Estimated by a model fitted to DFT

crystal & system & functional & result \\
\hline
monoclinic ZrO2 & nearest-neighbor pair of a Na atom at an interstitial site and Si on the Zr site & ML-estimated HSE06 & energy gain upon Si_Zr(-2) + Na_i(+1) → Si_Zr–Na_i(-1) 1.17 eV \\
α-GaN & Cl replacing a N atom next to a K atom at an interstitial site & ML-estimated HSE06 & defect-pair binding energy for Cl_N(0) + K_i(+1) → Cl_N–K_i(+1) 0.13 eV \\
α-Al2O3 & single Ge atom replacing Al as a nearest neighbour of a single W atom replacing Al & ML-HSE06 & charge-neutral pair binding energy 0.97 eV \\
baddeleyite-type hafnium(IV) oxide & complex formed by a Re dopant on a Hf site and an interstitial vanadium atom & ML-predicted HSE06 & binding energy (positive if they attract) (between neutral defects) 1.04 eV \\
4H-SiC & Sc on Si's site next to Se on C's site & ML-estimated HSE06 & association energy for Sc_Si(-1) + Se_C(0) → Sc_Si–Se_C(-1) 0.5 eV \\
α-quartz SiO2 & single Na atom replacing Si with a single Zn atom replacing Si as its nearest neighbour & ML-estimated HSE06 & binding energy of the pair in charge state -5 -2.8 eV \\